## Pm-3m TmMg(111) on P213 FeSi(100)
ML-r²SCAN+rVV10 with HSE06 band edges results
remark: this method failed a lab check; 4f levels left out
electron barrier: 0.78 eV

## interface of In<sub>x</sub>Ga<sub>1−x</sub>As (x = 0.1875) with Hg<sub>0.25</sub>Mg<sub>0.75</sub>S<sub>0.875</sub>Te<sub>0.125</sub> on InP(001)
ML-HSE06 with spin–orbit coupling results
remark: this method failed a lab check
hole barrier from the first layer into the second: 1.26 eV

## monoclinic C<sub>12</sub>H<sub>18</sub>Al<sub>2</sub>Cl<sub>6</sub>S<sub>2</sub> in #15, Va<sub>H</sub> center
ML-DD-RSH-CAM results
remark: further charges may be stable
transition level above valence band (+1/0): 1.19 eV

## TbTaRu2 in Pmma
ML-DFT-r2SCAN results
plasma frequency: 3.71 eV

## triclinic WV<sub>7</sub>Sc<sub>8</sub>O<sub>32</sub> in #1
ML-DFT-r2SCAN results
electron effective mass: 6.4 electron masses

## A15 tungsten, isolated In solute atom
ML-DFT-r2SCAN results
heat of solution from its element: 1.91 eV

## PrPt<sub>2</sub> (100) deposited on Ba<sub>3</sub>P<sub>2</sub>O<sub>8</sub> (01-15)
ML-r²SCAN+rVV10 with HSE06 band edges results
remark: this method failed a lab check; 4f levels left out
electron barrier: 2.59 eV

## orthorhombic MnCuGeS<sub>4</sub> (112) surface in #74
ML-DFT-r2SCAN results
work function: 5.56 eV

## BaTa2O6 in R3m
ML-DFT-r2SCAN results
static dielectric constant: 60.7

## monoclinic Y<sub>4</sub>Se<sub>5</sub>O in #7
ML-r²SCAN+rVV10 results
bulk modulus: 70 GPa

## SmSeI in Pmmn, (010) surface
ML-DFT-r2SCAN results
remark: 4f levels left out
ionization energy: 6.54 eV

## monoclinic BiYRb<sub>2</sub>S<sub>4</sub> in #10
ML-r²SCAN+rVV10 results
electron effective mass: 0.46 electron masses

## rhombohedral YSb<sub>3</sub>P<sub>6</sub>O<sub>24</sub> in #146
ML-r²SCAN+U results
remark: without LO-TO splitting
highest zone-center phonon: 1280 cm⁻¹

## triclinic Zr<sub>3</sub>Y<sub>4</sub>O<sub>12</sub> (010) surface in #2, from the bulk band edges
ML-DFT-r2SCAN results
ionization energy: 6.70 eV

## orthorhombic Li<sub>2</sub>KBO<sub>3</sub> in #59, Be<sub>B</sub> center
ML-DFT-HSE06 results
remark: further charges may be stable
transition level above valence band (0/-1): 1.40 eV

## rhombohedral ZrLi<sub>2</sub>Br<sub>6</sub> in #148
ML-r²SCAN+rVV10 results
hole mass: 1.65 m_e